# Approximate values from a learned model for real and hypothetical materials

When Pt3YO6 in #12 is calculated with ML-HSE06, the estimated bandgap is 1.14 eV. We ran ML-HSE06 on GaAl3Be3B2S12 in #15 and found that its estimated bandgap is 3.10 eV. We ran ML-HSE06 on CaSr3H4Br4 in #99 and found that its estimated bandgap is 4.74 eV. We ran ML-HSE06 on Sc3Pd12Ga in #123 and found that its estimated bandgap is 0.00 eV. We ran ML-HSE06 on SrMgNi2Sb2F18 in P-31c and found that its estimated bandgap is 6.08 eV. We ran ML-HSE06 on Bi2AuHf5 in #140 and found that its estimated bandgap is 0.00 eV. When Ir2La3Sb4 in #12 is calculated with ML-HSE06, the estimated bandgap is 0.00 eV. We ran ML-HSE06 on Mo2ScNaO8 in #164 and found that its estimated bandgap is 5.12 eV. When Cd8Te3SeI8 in #16 is calculated with ML-HSE06, the estimated bandgap is 2.31 eV. We ran ML-HSEsol on Ca2F5 in #12 and found that its estimated bandgap is 4.65 eV. We ran ML-HSE06 on CdNa4TeO6 in #5 and found that its estimated bandgap is 3.62 eV. When AlCuP2N6 in #146 is calculated with ML-HSE06+D3, the estimated bandgap is 4.00 eV. We ran ML-HSE06 on Fe6IrSe in #2 and found that its estimated bandgap is 0.00 eV. We ran ML-G0W0 with spin-orbit coupling on Y2Sn5Bi2Te7S4 in P-1 and found that its estimated bandgap is 0.68 eV. We ran ML-DD-r2SCANH with spin-orbit coupling on Pt3Fr2Te4 in #69 and found that its estimated bandgap is 1.63 eV. When Ga3AlY12O24 in #84 is calculated with ML-DD-RSH-CAM with spin-orbit coupling, the estimated bandgap is 6.58 eV.